Output of a DFT surrogate for known or invented materials (not first-principles results).

With ML-r2SCAN meta-GGA, we obtain for amorphous (HfO2)0.969(La2O3)0.031 (remark: a learned potential made the glass) a dielectric constant κ (static) of 19.6.
With ML-r2SCAN meta-GGA, we obtain for amorphous Ge21Si17S62 (remark: a learned potential made the glass) a dielectric constant κ (static) of 7.7.
With ML-r2SCAN meta-GGA, we obtain for amorphous (HfO2)0.857(Nb2O5)0.12(Al2O3)0.023 (remark: a learned potential made the glass) a dielectric constant κ (static) of 19.7.
Calculations on amorphous (Al2O3)0.46(TiO2)0.54 with ML-r2SCAN meta-GGA (remark: a learned potential made the glass) yield a dielectric constant κ (static) of 14.7.